None of the values below was calculated or measured; each is a machine-learned estimate of what the named method would yield. Some random noise has been added.

The table lists the ML-HSE06 defect-pair binding energy for the first-neighbour pair formed by W at a site normally held by Ge and W on the Ge sublattice in SiGe (remark: all defects neutral) as 0.7 eV.
For a defect pair in SiGe, ordered as zinc blende (the real alloy is random) with the Br_Ge substitutional defect next to the Ag-on-Ge substitution, the binding energy (separated minus paired, all defects neutral) expected from ML-HSE06 is 1.9 eV.
Density functional theory with ML-HSE06 puts the neutral-interstitial binding energy for the defect in germanium made by adding an interstitial Hf atom to a vacancy decorated with four Mg on adjacent substitutional sites at 2.0 eV.
With ML-HSE06, the interstitial-to-cluster binding energy for a single SnV defect in Ge after capturing an interstitial Cr atom (remark: all defects neutral) is 2.40 eV.
What does ML-HSE06 give for the neutral-state binding energy of a pair of adjacent defects in SiGe, ordered as zinc blende (the real alloy is random) comprising F on the Ge sublattice and the Sr-on-Ge substitution? 3.03 eV.
Within the ML-HSE06 approximation, the interstitial binding energy (relative to the existing neutral cluster and a distant neutral interstitial, positive if bound) for the defect in silicon made by adding an interstitial B atom to a vacancy whose nearest neighbours include four N takes the value 3.19 eV.
We consider the complex formed when the Hf interstitial joins the dopant-decorated vacancy C3V in silicon, for which the ML-HSE06 trapping energy (energy released when the neutral cluster binds one more neutral interstitial) is 6.00 eV.
With ML-HSE06, the defect-pair binding energy for a single Fe atom replacing Si and an extra Zn atom between lattice sites on neighbouring sites in SiGe, ordered as zinc blende (the real alloy is random) (remark: all defects neutral) is about 2.5 eV.
The ML-HSE06 prediction for the interstitial detachment energy (cost of moving the added interstitial far from the cluster, all species neutral) of a single vanadium interstitial held at a monovacancy with one C substituted in its first shell in silicon is 4.2 eV.
